Rough figures, taken from calculations and perturbed at random.

The approximate r2SCAN result for the unrelaxed W_sep of AuZr on amorphous ZrO2 (remark: a learned potential made the glass) is 3.56 J m-2.
In this work, the unrelaxed W_sep for a largely disordered CaRu gate on Al₂O₃, interfacial oxygen 7 nm⁻² (remark: a learned potential made the glass) at the approximate r2SCAN level is 2.01 J m-2.
The approximate r2SCAN result for the unrelaxed W_sep of a largely disordered Hf₃Ca gate on HfO₂, interfacial oxygen 4.5 nm⁻² (remark: a learned potential made the glass) is about 3.64 J m-2.
In this work, the unrelaxed W_sep for Zr3Ni on amorphous ZrO2 (remark: a learned potential made the glass) at the approximate r2SCAN level is 4.0 J m-2.
Turning to ML WSSe (Se side down) on a Pd(111) electrode, the approximate r2SCAN+rVV10 unrelaxed work of adhesion amounts to about 0.87 J m-2.
Approximate r2SCAN+rVV10 puts the unrelaxed work of adhesion for ML MoSSe (S side down) on a V(100) electrode (remark: the sheet didn't stay whole) at 5.04 J m-2.
As for ML SnS₂ on a ZrSiSe electrode, the unrelaxed work of adhesion with approximate r2SCAN+rVV10 comes out at 0.2 J m-2.
Evaluating the unrelaxed work of adhesion for ML WSSe (S side down) on a Ti₃C₂Cl₂ electrode with approximate r2SCAN+rVV10 gives about 0.2 J m-2.
Modelling ML ZrSe₂ on a Ru(101̄0) electrode (remark: the sheet didn't stay whole) with approximate r2SCAN+rVV10, one finds that the unrelaxed work of adhesion is about 1.6 J m-2.
In this work, the unrelaxed W_sep for a HfW gate on SiO₂ (remark: a learned potential made the glass) at the approximate r2SCAN level is 3.3 J m-2.
This section concerns monolayer Bi2Se3 on Tl(10-10), whose unrelaxed work of adhesion in approximate r2SCAN+rVV10 is about 0.6 J m-2.
System: ML TiS₃ on a PtTe₂ electrode; functional: approximate r2SCAN+rVV10; unrelaxed work of adhesion: about 0.80 J m-2.
Property: unrelaxed work of adhesion; system: ML SnS on a Ga(010) electrode (remark: the sheet didn't stay whole); approximate r2SCAN+rVV10 value: 1.21 J m-2.
For ML PtSe₂ on a TiN(110) electrode (remark: the sheet didn't stay whole), the unrelaxed work of adhesion expected from approximate r2SCAN+rVV10 is about 1.39 J m-2.
When a Ta₃Sr gate on ZrO₂ (remark: a learned potential made the glass) is treated with approximate r2SCAN, the unrelaxed W_sep is about 3.16 J m-2.
The approximate r2SCAN functional places the unrelaxed W_sep for crystalline TiN on amorphous HfSiO4 (remark: a learned potential made the glass) at 1.33 J m-2.
At the approximate r2SCAN level, the unrelaxed W_sep for Nb3Zr on amorphous Al2O3 (remark: a learned potential made the glass) is about 3.5 J m-2.
